Surrogate-model predictions

InGaZnO4 [#10], Al–Ti complex (Al(In)–Ti(In)), an ordered alloy by ML-estimated HSE06 hybrid DFT => association energy for EF at the CBM (positive if bound) 0.02 eV
c-In2O3, Re–Ni complex (Re(In)–Ni(i)) by surrogate HSE06 hybrid DFT => association energy for Re(In)^{+1} + Ni(i)^{0} + e⁻ → (Re(In)–Ni(i))^{0} (positive if bound) 0.52 eV
rhombohedral LaAlO3 [#167], In–Mg complex (In(La)–Mg(La)) by surrogate HSE06 hybrid DFT => association energy for In(La)^{0} + Mg(La)^{0} → (In(La)–Mg(La))^{0} (positive if bound) 0.16 eV
beta-Si3N4, Ag–Al complex (Ag(Si)–Al(Si)) by ML-estimated HSE06 hybrid DFT => association energy for EF at midgap (positive if bound) -0.82 eV
CdTe, Mo–O complex (Mo(Cd)–O(i)) by ML-predicted HSE06 hybrid DFT => association energy for EF at the VBM (positive if bound) 0.13 eV
hexagonal La2O3 [P-3m1], Sb on La's site next to interstitial N by ML-HSE06 hybrid DFT => association energy for EF at midgap (positive if bound) 1.17 eV
zinc-blende InP [F-43m], Ba on In's site next to Sn on In's site by estimated HSE06 hybrid DFT => association energy for Ba(In)^{0} + Sn(In)^{+1} → (Ba(In)–Sn(In))^{+1} (positive if bound) 0.21 eV
α-CaF2, Cd–Be complex (Cd(Ca)–Be(i)) by ML-estimated HSE06 hybrid DFT => association energy for Cd(Ca)^{0} + Be(i)^{+2} → (Cd(Ca)–Be(i))^{+2} (positive if bound) 0.47 eV
Ge, Bi–Mn complex (Bi(Ge)–Mn(Ge)) by surrogate HSE06 hybrid DFT => association energy for neutral pair from neutral constituents (positive if bound) 0.91 eV
HfSiO4 [#141], P–Sn complex (P(Si)–Sn(Hf)) by surrogate HSE06 hybrid DFT => association energy for neutral pair from neutral constituents (positive if bound) 1.68 eV
baddeleyite (ZrO2), I–Nb complex (I(O)–Nb(Zr)) by estimated HSE06 hybrid DFT => association energy for EF at midgap (positive if bound) 0.04 eV
4H-SiC [P63mc], S on Si's site next to interstitial Co by ML-estimated HSE06 hybrid DFT => association energy for S(Si)^{0} + Co(i)^{-1} → (S(Si)–Co(i))^{-1} (positive if bound) 1.27 eV